# Approximate values from a learned model for possibly hypothetical materials (not simulated directly)

At the ML-r²SCAN with HSE06's shift level, Ge–Te–Se glass (29 at.% Ge, 38 at.% Te and 33 at.% Se) (remark: a learned potential made the glass; this method failed a lab check) shows a predicted Tauc gap of 0.87 eV.
At the ML-r²SCAN with HSE06's shift level, amorphous Al53La47 oxynitride with 22% N (remark: a learned potential made the glass; this method failed a lab check) shows a predicted Tauc gap of 4.01 eV.
According to ML-r²SCAN with HSE06's shift, Hf-Zr-O-N glass (cation ratio Hf:Zr = 87:13, N/(N+O) = 0.35) (remark: a learned potential made the glass; this method failed a lab check) has a predicted Tauc gap of 3.45 eV.
According to ML-r²SCAN with HSE06's shift, amorphous Hf47Al32Ta18Mg3 oxide (remark: a learned potential made the glass; this method failed a lab check) has a predicted Tauc gap of 5.07 eV.
At the ML-r²SCAN with HSE06's shift level, amorphous Si43Al33Sr24 oxide (remark: a learned potential made the glass; this method failed a lab check) shows a predicted Tauc gap of 6.19 eV.
At the ML-r²SCAN with HSE06's shift level, Ga–Si–As glass (51 at.% Ga, 39 at.% Si and 10 at.% As) (remark: a learned potential made the glass; this method failed a lab check) shows a predicted Tauc gap of 1.13 eV.
According to ML-r²SCAN with HSE06's shift, Si₀.₆₉Zn₀.₁₈Sr₀.₁₃Ox glass (remark: a learned potential made the glass; this method failed a lab check) has a predicted Tauc gap of 5.33 eV.
According to ML-r²SCAN with HSE06's shift, Si-B-O-N glass (cation ratio Si:B = 75:25, N/(N+O) = 0.48) (remark: a learned potential made the glass; this method failed a lab check) has a predicted Tauc gap of 5.09 eV.
At the ML-r²SCAN with HSE06's shift level, Si-Ti-O-N glass (cation ratio Si:Ti = 71:29, N/(N+O) = 0.5) (remark: a learned potential made the glass; this method failed a lab check) shows a predicted Tauc gap of 3.43 eV.
According to ML-r²SCAN with HSE06's shift, Al₀.₅₅Si₀.₂₆Nb₀.₁₉Ox glass (remark: a learned potential made the glass; this method failed a lab check) has a predicted Tauc gap of 4.57 eV.
At the ML-r²SCAN with HSE06's shift level, SiZrBOx glass (Si:Zr:B = 84:10:6) (remark: a learned potential made the glass; this method failed a lab check) shows a predicted Tauc gap of 6.28 eV.
According to ML-r²SCAN with HSE06's shift, Zr–As–Te glass (41 at.% Zr, 21 at.% As and 38 at.% Te) (remark: a learned potential made the glass; this method failed a lab check) has a predicted Tauc gap of 1.66 eV.